ML estimates for possibly hypothetical materials:

K(110) on CaO(110) (rock salt structure) by ML-r²SCAN+rVV10 with HSE06 band edges → barrier height Φ_Bn 1.47 eV
ZrO₂(001) (baddeleyite structure)/Ce(111) interface by ML-r²SCAN+rVV10 with HSE06 band edges → barrier height Φ_Bn 0.80 eV
Au(111) on MgF2(110) (rutile structure) by ML-r²SCAN+rVV10 with HSE06 band edges → barrier height Φ_Bn 3.52 eV
Si₃N₄(101̄0) (β-silicon nitride structure)/Sr(111) interface by ML-r²SCAN+rVV10 with HSE06 band edges → barrier height Φ_Bn 3.12 eV
In(101) on SnO2(101) (rutile structure) by ML-r²SCAN+rVV10 with HSE06 band edges → barrier height Φ_Bn -0.29 eV
Ag(001) on Ga2O3(010) (β-gallia structure) by ML-r²SCAN+rVV10 with HSE06 band edges → barrier height Φ_Bn 1.41 eV
LaPO₄(010) (monazite structure)/Au(001) interface by ML-r²SCAN+rVV10 with HSE06 band edges → barrier height Φ_Bn 4.28 eV
Sc₂Si₂O₇(110) (thortveitite structure)/CuZn(110) interface by ML-r²SCAN+rVV10 with HSE06 band edges → barrier height Φ_Bn 1.94 eV
Sc₂O₃(110) (bixbyite structure)/Al(111) interface by ML-r²SCAN+rVV10 with HSE06 band edges → barrier height Φ_Bn 1.45 eV
CuPd(110) on C(001) (diamond structure) by ML-r²SCAN+rVV10 with HSE06 band edges → barrier height Φ_Bn 4.47 eV
HfO₂(210) (polar orthorhombic hafnia structure)/CuAu(101) interface by ML-r²SCAN+rVV10 with HSE06 band edges → barrier height Φ_Bn 2.97 eV
YF₃(001) (β-YF3 structure)/Tl(0001) interface by ML-r²SCAN+rVV10 with HSE06 band edges → barrier height Φ_Bn 3.84 eV
BaO(001) (rock salt structure)/Hf(0001) interface by ML-r²SCAN+rVV10 with HSE06 band edges → barrier height Φ_Bn -0.07 eV
Hf-terminated SrHfO₃(101) (orthorhombic perovskite structure)/Pd(111) interface by ML-r²SCAN+rVV10 with HSE06 band edges → barrier height Φ_Bn 3.32 eV
Sr-terminated SrSnO₃(010) (orthorhombic perovskite structure)/CuZn(110) interface by ML-r²SCAN+rVV10 with HSE06 band edges → barrier height Φ_Bn 0.63 eV
Mo(110) on In2O3(11−20) (corundum structure) by ML-r²SCAN+rVV10 with HSE06 band edges → barrier height Φ_Bn -0.74 eV
Pd(111) on LaPO4(010) (monazite structure) by ML-r²SCAN+rVV10 with HSE06 band edges → barrier height Φ_Bn 4.29 eV
AlF₃(011̄2) (rhombohedral trifluoride structure)/TiN(001) interface by ML-r²SCAN+rVV10 with HSE06 band edges → barrier height Φ_Bn 1.53 eV
ZrO₂(210) (polar orthorhombic hafnia structure)/Sn(100) interface by ML-r²SCAN+rVV10 with HSE06 band edges → barrier height Φ_Bn 1.83 eV
Na(110) on AlN(10−10) (wurtzite structure) by ML-r²SCAN+rVV10 with HSE06 band edges → barrier height Φ_Bn 2.50 eV
Os(0001) on SnO2(110) (rutile structure) by ML-r²SCAN+rVV10 with HSE06 band edges → barrier height Φ_Bn 0.09 eV
Si₃N₄(0001) (β-silicon nitride structure)/AgMg(110) interface by ML-r²SCAN+rVV10 with HSE06 band edges → barrier height Φ_Bn 3.55 eV
NaTaO₃(001) (orthorhombic perovskite structure)/Cu₃Au(111) interface by ML-r²SCAN+rVV10 with HSE06 band edges → barrier height Φ_Bn 0.30 eV
LaGaO₃(010) (orthorhombic perovskite structure)/RuAl(110) interface by ML-r²SCAN+rVV10 with HSE06 band edges → barrier height Φ_Bn 2.48 eV